Machine-learning estimates, not calculations

ML-estimated r2SCAN+rVV10 run on orthorhombic BaTiO3 (100) on top of β-YSF (10-10) finished: work of separation = 0.65 J/m²